Estimated by a model fitted to DFT

formula  method  remark  ideal work of separation [J/m2]
NiSi(111)/Ho(0001) interface  ML-estimated r²SCAN+rVV10  -  3.74
NdS(100)/hexagonal Co(101̄0) interface  ML-estimated r²SCAN+rVV10  -  2.06
ScRh₃(110)/BaAu₂O₄(112) interface  ML-estimated r²SCAN+rVV10  this method failed a lab check: work of separation  4.19
Pt₃Si(110)/Rh(100) interface  ML-estimated r²SCAN+rVV10  -  4.22
Pm-3m TiRu(110) on Im-3m Mo(110)  ML-estimated r²SCAN+rVV10  -  6.05
Ir₃Si₄(100)/CaBr₂(100) interface  ML-estimated r²SCAN+rVV10  this method failed a lab check: work of separation  0.47
Fd-3m YPt2(110) on Fd-3m La2Hf2O7(110)  ML-estimated r²SCAN+rVV10  this method failed a lab check: work of separation  1.22
Ti(101̄1)/Au(110) interface  ML-estimated r²SCAN+rVV10  -  4.29
R-3m LiRhO2(10-14) on R-3m RbDyS2(0001)  ML-estimated r²SCAN+rVV10  -  0.34
YGe(010)/ThRh₃(100) interface  ML-estimated r²SCAN+rVV10  -  5.39
Fm-3m CaO(100) on Pa-3 MgTe2(100)  ML-estimated r²SCAN+rVV10  -  0.39
Mo₂N(101)/Th₃P₄(110) interface  ML-estimated r²SCAN+rVV10  this method failed a lab check: work of separation  3.76